Estimates for ideal, clean interfaces

With surrogate r2SCAN+rVV10, we obtain for the V8N (100)/GaO2H (100) interface (remark: this method failed a lab check: work of separation) an interface separation energy of 3.38 J/m2. Calculations on the La2Sn2O7 (100)/Ar (100) interface with surrogate r2SCAN+rVV10 yield an interface separation energy of 0.19 J/m2. With surrogate r2SCAN+rVV10, we obtain for the MoSi2 (001)/Ca4Sb2O (001) interface (remark: this method failed a lab check: work of separation) an interface separation energy of 1.1 J/m2. Calculations on the Cu3Al (001)/NdS (100) interface with surrogate r2SCAN+rVV10 yield an interface separation energy of 1.7 J/m2.